# Approximate values from a learned model

BPF6 (Pmmn) / ML-r²SCAN+rVV10 and r²SCAN / mean longitudinal polar phonon: 57.4 meV
GaAsTe (Pnma) / ML-r2SCAN / mean longitudinal polar phonon: 22.1 meV
LiDyW2O8 (P2/c) / ML-r2SCAN / mean longitudinal polar phonon: 61.0 meV
Ba3CdAs2O8 (P2_1/c) / ML-r²SCAN+rVV10 and r²SCAN / mean longitudinal polar phonon: 37.6 meV
Bi2CaF8 (C2/m) / ML-r2SCAN / mean longitudinal polar phonon: 47.9 meV
SrAg2Te2 (P-3m1) / ML-r²SCAN+rVV10 and r²SCAN / mean longitudinal polar phonon: 18.3 meV
MgZnSn2As4 (I-4) / ML-r2SCAN / mean longitudinal polar phonon: 29.8 meV
Nb2O3(TeO4)2 (C2/c) / ML-r2SCAN / mean longitudinal polar phonon: 78.4 meV